Estimated by a model fitted to DFT

Formula, Theory, Remark, Work of separation [J/m²]
cubic KZnF3 (110)/orthorhombic ScAlN2 (110) [wurtzite (10-10)] stack, ML-estimated r2SCAN+rVV10, -, 1.53
Hf(0001) on Y2Si2O7(110) (thortveitite structure), ML-estimated r2SCAN+rVV10, this method failed a lab check: a work of adhesion's change between two substrates, 1.62
F-43m InP(110) on R-3m KPrS2(10-14), ML-estimated r2SCAN+rVV10, -, 0.57
Cu (001)/TiB (210), ML-estimated r2SCAN+rVV10, "this method has passed no lab check, and failed one on pairs that react", 3.65
Ta (110)/MgB-ended MgB2 (10−14), ML-estimated r2SCAN+rVV10, "this method has passed no lab check, and failed one on pairs that react", 3.4
W (110) (Im-3m)/cubic LuIr2 (100) stack, ML-estimated r2SCAN+rVV10, -, 4.93
rhombohedral Ni3S2 (10-11)/tetragonal SrGa4 (112) stack, ML-estimated r2SCAN+rVV10, -, 1.37
Pm-3m YPt3(100) on Fddd SrN6(011), ML-estimated r2SCAN+rVV10, this method failed a lab check: work of separation, 0.74
cubic CdTe (110)/rhombohedral CsICl2 (10-11) stack, ML-estimated r2SCAN+rVV10, -, 0.45
Pm-3m TbZn(111) on F-43m BN(110), ML-estimated r2SCAN+rVV10, this method failed a lab check: work of separation, 1.79
I4/mmm Ba4As2O(110) on P-3m1 CaMg2As2(0001), ML-estimated r2SCAN+rVV10, -, 0.6
cubic ScAl3 (111)/trigonal Sc2C (0001) stack, ML-estimated r2SCAN+rVV10, -, 2.66